Learned estimates of DFT results for real and hypothetical materials (not first-principles results)

A neutral Y vacancy in ScYO3 (R3) (Y-rich) was studied in ML-DFT (r2SCAN), where its formation enthalpy equals 13.49 eV.
Within ML-DFT (r2SCAN), the (10-1) surface of YAg3As2S8 (P1) (from the bulk band edges) is found to have a VBM depth below vacuum of 5.90 eV.
Within ML-HSE06 + SOC, the junction between CdxZn1−xO (x = 0.1875) and AlxGa1−xN (x = 0.4375) grown on AlN(0001) (remark: this method failed a lab check) is found to have a CBO (Al0.4375Ga0.5625N − Cd0.1875Zn0.8125O) of 1.40 eV.
the Mo6FeSi (110) surface (Pm-3, cubic) was studied in ML-DFT (r2SCAN), where its γ_surf equals 3.02 J m⁻².